Estimates, from a fitted model

# ML-estimated melting point [K]; ML-estimated heat of formation [eV per atom]; ML-estimated heat conductivity [W/(m K)]; ML-estimated Debye temperature Θ_D [K]; ML-estimated average atomic volume [Å³/atom]
molybdenum sulfide (MoS): 1582 -0.69 14 368 16.2
Mg3FeCl8: 892 -1.9 2.0 276 22
tantalum silicide (Ta8Si11): 2193 -0.49 16 475 14.9
K0.73Cs0.27Cl: 966 -2.3 2.1 194 34
Y-Al compound Y2Al: 1398 -0.39 6.1 292 27
BaGeOS2 (P2_12_12_1): 1289 -1.8 1.3 240 24
KFe3Sn2H3Br11: 521 -0.80 0.61 146 26
cesium potassium cerium chloride (Cs3K3CeCl9): 922 -2.4 0.68 171 35
(NF4)2OsCl6: 254 -0.75 1.1 148 19.1
TiSi3C4: 2458 -0.37 72 894 10.8
CrSiPd: 1513 -0.44 5.6 366 14.1
CrFe(PS3)2: 1071 -0.53 3.9 269 19.6
rhenium silver oxide (ReAg5O6): 957 -0.73 1.0 205 14.2
S12Pt7: 1308 -0.36 52 249 18.0
F4CrS: 662 -2.3 2.0 296 14.6
sodium palladium chloride (Na2PdCl6): 602 -1.2 1.3 190 24